Estimated by a model fitted to DFT

Formula; Theory; Remark; Work of separation [J/m²]
Pmmn TaNi3(010) on R-3m KBiS2(10-14); surrogate r2SCAN+rVV10; this method failed a lab check: work of separation; 2.67
TaC(100) on top of TaRu(101); surrogate r2SCAN+rVV10; -; 3.6
Pt(001)/HfN(001) interface; surrogate r2SCAN+rVV10; this method has passed no lab check, and failed one on pairs that react; 4.62
PrAlO3(0001) on top of BaI2(001); surrogate r2SCAN+rVV10; -; 0.8
Be(0001)/Si-ended Mo5Si3(110) interface; surrogate r2SCAN+rVV10; this method has passed no lab check, and failed one on pairs that react; 2.26
Fm-3m Ag(100) on P63/mmc LaSeF(10-14); surrogate r2SCAN+rVV10; this method failed a lab check: work of separation; 0.86
P63/mmc WSe2(0001) on P63/mmc MgMoN2(0001); surrogate r2SCAN+rVV10; -; 0.99
Y5Ge3(0001) on top of CuAl2(110); surrogate r2SCAN+rVV10; -; 2.74
CuAl(11-2) on top of BaNb4O6(100); surrogate r2SCAN+rVV10; -; 2.23
Ir(100) on top of NaCl(100); surrogate r2SCAN+rVV10; this method failed a lab check: work of separation; 0.6
NdPt2(100) on top of ZrW2(110); surrogate r2SCAN+rVV10; -; 4.47
Fe(110) on top of In(001); surrogate r2SCAN+rVV10; -; 2.51
ZrPtGe(100) on top of TbMg(111); surrogate r2SCAN+rVV10; -; 2.8
La(111) on RhSi(001) (FeSi structure); surrogate r2SCAN+rVV10; this method has passed no lab check, and failed one on pairs that react; 3.02
YB12(111) on top of SrSb2O6(11-20); surrogate r2SCAN+rVV10; this method failed a lab check: work of separation; 2.88
P4/nmm NaMgAs(001) on P63mc BeO(10-10); surrogate r2SCAN+rVV10; -; 0.74
Pm-3m SrTl(110) on P-3m1 Pr2O2Se(0001); surrogate r2SCAN+rVV10; this method failed a lab check: work of separation; 0.82
Sn(101) on top of BaAg2(011); surrogate r2SCAN+rVV10; -; 1.16
NiPS3(001) on top of La2GeI2(0001); surrogate r2SCAN+rVV10; -; 0.22
Fddd TiSi2(001) on F-43m CdTe(111)B; surrogate r2SCAN+rVV10; this method failed a lab check: work of separation; 1.24
NaRhO2(10-14) on top of LiF(100); surrogate r2SCAN+rVV10; -; 0.58
MgCu2(111) on top of NbAs(001); surrogate r2SCAN+rVV10; -; 3.7
hexagonal La(0001) on top of W2C(111); surrogate r2SCAN+rVV10; -; 3.35
P4/mmm NbIr(101) on Pnma IrGe(001); surrogate r2SCAN+rVV10; -; 3.42